Machine-learning estimates for possibly hypothetical materials (not first-principles results).

| Crystal | Space group | Theory | Clamped-ion dielectric permittivity ε(∞) |
|---|---|---|---|
| BaAsPO6 | No. 173 | ML-HSE06 | 3.02 |
| CsAgMoF6 | No. 62 | ML-HSE06 | 2.36 |
| LiFeNbF6 | No. 150 | ML-HSE06, on the structure from r2SCAN+U | 2.42 |
| CZTS (Cu2ZnSnS4) | No. 112 | ML-HSE06 | 7.24 |